{"compound": "Cd2GaTaN4", "space_group": "I-4", "method": "ML-DFT (r2SCAN)", "static dielectric constant": 12}
{"compound": "GaAs1−xSbx (x = 0.3125)/GaP interface, pseudomorphic on InP(001)", "method": "ML-HSE06+SOC", "remark": "this method failed a lab check", "electron barrier from the first layer into the second [eV]": 0.0}
{"compound": "ErAu contact to CdZnTe2 (001)", "method": "ML-r²SCAN with HSE06 band edges", "remark": "this method failed a lab check; 4f levels left out", "electron barrier [eV]": 0.3}
{"compound": "CsNaLiSb", "space_group": "P-1", "method": "ML-r²SCAN+rVV10", "hole mass [m_e]": 1.5}
{"compound": "LiBaAs", "space_group": "P-6m2", "system": "(0001) surface", "method": "ML-r²SCAN+rVV10", "surface energy [J/m²]": 0.8}
{"compound": "ZrRuCuH2", "space_group": "P6_3/mmc", "system": "(20-21) surface", "method": "ML-DFT (r2SCAN)", "work function [eV]": 4.2}
{"compound": "RbNa2VO4", "space_group": "I-42m", "method": "ML-DFT (r2SCAN)", "electron effective mass [electron masses]": 3}
{"compound": "Ni7IrO8", "space_group": "P4_12_12", "method": "ML-r²SCAN+U", "formation energy [eV per atom]": -1.0}
{"compound": "amorphous HfO2-Y2O3-In2O3 (molar ratio 93.6:4.8:1.6)", "method": "ML-r²SCAN with HSE06's shift", "remark": "a learned potential made the glass; this method failed a lab check", "predicted Tauc gap [eV]": 5.3}
{"compound": "Zr", "space_group": "P6_3/mmc", "system": "dilute-limit La incorporation", "method": "ML-DFT (r2SCAN)", "heat of solution from its element [eV]": 0.7}
{"compound": "InTaS4", "space_group": "P2/m", "method": "ML-r²SCAN+rVV10", "shear modulus [GPa]": 23}
{"compound": "β-Al0.25In0.25Ga1.5O3/β-(InxGa1−x)2O3 (x = 0.125) interface, pseudomorphic on β-Al1.25In0.5Ga0.25O3(010)", "method": "an ML model of a dielectric-dependent hybrid+SOC", "remark": "this method failed a lab check", "hole barrier from the first layer into the second [eV]": 0.0}
{"compound": "MgCo2Ga2", "space_group": "P4/mbm", "method": "ML-DFT (r2SCAN)", "bulk modulus [GPa]": 112}
{"compound": "β-(AlxGa1−x)2O3 (x = 0.25)/β-Al0.25In0.25Ga1.5O3 interface, pseudomorphic on β-AlGaO3(−201)", "method": "an ML model of a dielectric-dependent hybrid+SOC", "remark": "this method failed a lab check", "electron barrier from the first layer into the second [eV]": -0.3}
{"compound": "NbCl5", "space_group": "P6_3/mmc", "system": "(10-10) surface", "method": "ML-r²SCAN+rVV10", "surface energy [J/m²]": 0.1}
{"compound": "amorphous Ti52Sr34Si14 oxide", "method": "ML-r²SCAN+rVV10", "remark": "a learned potential made the glass", "formation energy [eV/atom]": -3.3}
{"compound": "amorphous Al0.63Hf0.37O0.67N0.67", "method": "ML-r²SCAN with HSE06's shift", "remark": "a learned potential made the glass; this method failed a lab check", "predicted Tauc gap [eV]": 3.8}
{"compound": "Mn4Nb6V8Zn3W", "space_group": "P4/mmm", "method": "ML-DFT (r2SCAN)", "plasma frequency [eV]": 3.0}
{"compound": "SrAg2GaAl", "space_group": "Imm2", "method": "ML-DFT (r2SCAN)", "bulk modulus [GPa]": 62}
{"compound": "amorphous In50Sn30Ga20 oxide", "method": "ML-r²SCAN+rVV10", "remark": "a learned potential made the glass", "Young's modulus [GPa]": 116}
{"compound": "bilayer V2Te3", "method": "ML-r²SCAN+rVV10", "remark": "this method failed a lab check", "work of separation [J/m²]": 0.34}
{"compound": "CdIn4As4S", "space_group": "R3m", "system": "C on As's site", "method": "ML-hybrid DFT (HSE06)", "remark": "further charges may be stable", "transition level above valence band (0/-1) [eV]": 0.0}
{"compound": "Sc5Rh2", "space_group": "C2/c", "system": "Sc and Rh on each other's sites, charge: 0", "method": "ML-DFT (r2SCAN)", "energy to exchange two nearby atoms [eV]": 2.5}
{"compound": "Fe8ZnAl2", "space_group": "P6_3/mcm", "method": "ML-DFT (r2SCAN)", "plasma frequency [eV]": 4.5}
{"compound": "Tl(0001) on Ti-ended Ti2SnC(0001) (211 MAX structure)", "method": "ML-r²SCAN+rVV10", "remark": "this method failed a lab check", "work of separation [J/m²]": 2.5}
{"compound": "Rb3Pb2PaO6", "space_group": "P-3m1", "method": "ML-DFT (r2SCAN)", "electronic permittivity": 3.8}
{"compound": "face-centered cubic Rh", "system": "dilute-limit Cu incorporation", "method": "ML-DFT (r2SCAN)", "heat of solution from its element [eV]": 0.3}
{"compound": "Ti3P4", "space_group": "Cmmm", "system": "(001) surface", "method": "ML-DFT (r2SCAN)", "surface energy [J/m²]": 1.0}
{"compound": "amorphous Y2O3–HfO2 (40.8 mol% Y2O3, 59.2 mol% HfO2)", "method": "ML-r²SCAN+rVV10", "remark": "a learned potential made the glass", "density [g/cm³]": 7.0}
{"compound": "Sn", "space_group": "I41/amd", "system": "dilute S solute", "method": "ML-DFT (r2SCAN)", "heat of solution from its element [eV]": 0.0}
{"compound": "VAu2 contact to GaP (100)", "method": "ML-r²SCAN with HSE06 band edges", "remark": "this method failed a lab check", "electron barrier [eV]": 1.3}
{"compound": "Ba3Se2Br2", "space_group": "C2/m", "method": "ML-r²SCAN and r²SCAN+rVV10", "static dielectric constant": 8}